These calculated values have been blurred a little, so none is exact

Task: estimate the approximate HSE06 result for the Ga_Si-V_Si pair in 4H-SiC (remark: Ga_Si–v_Si can rearrange into a lower defect; v_Si can rearrange into a lower defect).
Answer: binding energy of the pair in charge state -2 -0.78 eV

Q: What does approximate HSE06 give for the 1NN complex of Mg on the Al sublattice with an empty O lattice site in θ-Al2O3?
A: The binding energy (positive if they attract) (between neutral defects) is 2.95 eV.

Task: estimate the approximate HSE06 result for Y substituting for La beside Y at a La site in hexagonal La2O3.
Answer: binding energy (positive if they attract) (Y_La(0) + Y_La(+1) → Y_La–Y_La(+1)) 0.34 eV

Task: estimate the approximate HSE06 result for F in place of one O atom paired with substitutional N on the O sublattice in β-Ga2O3.
Answer: binding energy (positive if they attract) (F_O(+1) + N_O(-1) → F_O–N_O(0)) 0.81 eV

Task: estimate the approximate HSE06 result for nitrogen in place of one oxygen atom next to oxygen replacing a nitrogen atom in sinoite (Si2N2O).
Answer: binding energy for N_O(-1) + O_N(-1) → N_O–O_N(-2) 0.1 eV

Q: What does approximate HSE06 give for Ca on La's site next to Ca on La's site in rhombohedral LaAlO3 in R-3c?
A: The E_B (neutral) is 0.39 eV.

Task: estimate the approximate HSE06 result for S on As's site next to a vacancy of Ga in CuAu-I ordered InGaAs2 (an ordered alloy) (remark: S_As–v_Ga(0) may not be converged; v_Ga can rearrange into a lower defect).
Answer: binding energy at E_F = the valence band's top 1.06 eV

Task: estimate the approximate HSE06 result for a complex of the Si_Hf substitutional defect and the Sc-on-Hf substitution at nearest-neighbour separation in HfZrO4 in Pc (an ordered alloy) (remark: some electrons of Sc_Hf–Si_Hf(-3) may be the host's own; some electrons of Si_Hf(-2) may be the host's own).
Answer: binding energy (attraction positive) for Sc_Hf(-1) + Si_Hf(-2) → Sc_Hf–Si_Hf(-3) -0.28 eV

Q: What does approximate HSE06 give for a Mo atom occupying a W site paired with a missing S atom in 2H-WS2 in P63/mmc?
A: The binding energy associated with Mo_W(0) + v_S(0) → Mo_W–v_S(0) is 0.34 eV.

Q: What does approximate HSE06 give for the Si vacancy directly beside one F atom in an interstitial position in c-Si?
A: The fixed-charge binding energy for v_Si(-1) + F_i(+1) → v_Si–F_i(0) is 2.91 eV.

Q: What does approximate HSE06 give for a complex of Hf substituting for Zr and N on the O site in monoclinic ZrO2?
A: The binding energy, neutral complex from neutral partners is 0.1 eV.

Q: What does approximate HSE06 give for Sn at a site normally held by In in the first coordination shell of substitutional O on the P site in zinc-blende InP?
A: The charge-conserving binding energy for O_P(0) + Sn_In(+1) + e⁻ → O_P–Sn_In(0) is 1.16 eV.

Q: What does approximate HSE06 give for a nearest-neighbor pair of Ti substituting for Hf and a N atom occupying an O site in monoclinic HfO2?
A: The binding energy of the pair in charge state -3 is -0.71 eV.

Q: What does approximate HSE06 give for a V_O vacancy next to a H_i interstitial in bixbyite Y2O3 (remark: the atom fills the vacancy)?
A: The binding energy (positive if they attract) (v_O(+2) + H_i(-1) → v_O–H_i(+1)) is 2.51 eV.

Q: What does approximate HSE06 give for Ga on the Si sublattice immediately neighbouring the H interstitial in α-quartz SiO2 in P3221?
A: The binding energy (attraction positive) for Ga_Si(0) + H_i(+1) → Ga_Si–H_i(+1) is 0.7 eV.

Q: What does approximate HSE06 give for O substituting for Se next to a vacant Se site in 2H-WSe2 in P63/mmc?
A: The equilibrium binding energy at mid-gap is 0.36 eV.

Task: estimate the approximate HSE06 result for a single Te atom replacing As next to substitutional Te on the As site in zinc-blende AlAs in F-43m.
Answer: stabilization energy of the pair in Te_As(+1) + Te_As(+1) → Te_As–Te_As(+2) -0.12 eV

Task: estimate the approximate HSE06 result for H at an interstitial site adjacent to one Si atom in place of a host Ga atom in zinc-blende GaP.
Answer: defect-pair binding energy for Si_Ga(+1) + H_i(-1) → Si_Ga–H_i(0) 1.02 eV

Task: estimate the approximate HSE06 result for a nearest-neighbor pair of substitutional nitrogen on the oxygen sublattice and gallium substituting for magnesium in rock-salt MgO.
Answer: pair binding energy (Ga_Mg(+1) + N_O(+1) → Ga_Mg–N_O(+2)) -0.56 eV

Task: estimate the approximate HSE06 result for a vacancy of Be next to a vacancy of O in alpha-BeO.
Answer: energy lowering upon pairing, v_Be(-2) + v_O(0) → v_Be–v_O(-2) 0.34 eV

Task: estimate the approximate HSE06 result for the Mg_C-S_C pair in cubic diamond (C).
Answer: pair binding energy (Mg_C(-1) + S_C(+1) → Mg_C–S_C(0)) 5.46 eV

Q: What does approximate HSE06 give for the N interstitial and the Sn_Ga substitutional defect on neighbouring sites in wurtzite GaN?
A: The binding energy, neutral complex from neutral partners is 1.37 eV.

Task: estimate the approximate HSE06 result for the N_O-Si_In pair in bixbyite In2O3 (remark: the host may rearrange around N_O–Si_In(+2)).
Answer: binding energy (positive if they attract) (N_O(+1) + Si_In(+1) → N_O–Si_In(+2)) 0.89 eV

Q: What does approximate HSE06 give for a Sn_Ga substitution next to an As vacancy in ZB GaAs (remark: Sn_Ga–v_As can rearrange into a lower defect; v_As can rearrange into a lower defect)?
A: The binding energy for all-neutral constituents is 2.08 eV.

Task: estimate the approximate HSE06 result for a vacancy on the O sublattice next to a vacant Si site in hafnon, HfSiO4 (remark: v_O–v_Si can rearrange into a lower defect; v_Si(0) can rearrange into a lower defect; v_Si can rearrange into a lower defect).
Answer: charge-neutral pair binding energy 5.97 eV

Task: estimate the approximate HSE06 result for the O_N-S_N complex in BN in F-43m.
Answer: binding energy (positive if they attract) (Fermi level at mid-gap) -0.81 eV

Q: What does approximate HSE06 give for the H_i defect next to the Cl-on-S substitution in 2H-MoS2 in P63/mmc?
A: The neutral complex dissociation energy is 0.76 eV.

Task: estimate the approximate HSE06 result for Cl on Te's site next to a vacancy of Te in sphalerite-type CdTe (remark: the host may rearrange around Cl_Te–v_Te(-1)).
Answer: binding energy of the complex formed via Cl_Te(+1) + v_Te(0) + 2 e⁻ → Cl_Te–v_Te(-1) 0.92 eV

Task: estimate the approximate HSE06 result for As occupying one Si site in the first coordination shell of interstitial O in SiGe, ordered as zinc blende (the real alloy is random) (remark: As_Si–O_i(+1) can rearrange into a lower defect).
Answer: binding energy (positive if they attract) (As_Si(+1) + O_i(0) → As_Si–O_i(+1)) 0.69 eV

Q: What does approximate HSE06 give for the Ag_Zn-Zn_i pair in wurtzite ZnO?
A: The binding energy (positive if they attract) (between neutral defects) is 4.02 eV.

Q: What does approximate HSE06 give for sodium substituting for copper next to interstitial hydrogen in Cu2O in Pn-3m?
A: The equilibrium binding energy at the valence band's top is 0.33 eV.

Q: What does approximate HSE06 give for one Al atom in place of a host Ge atom with a vacancy left by a missing O atom as its nearest neighbour in alpha-quartz GeO2 in P3121?
A: The fixed-charge binding energy for Al_Ge(-1) + v_O(+2) → Al_Ge–v_O(+1) is 1.41 eV.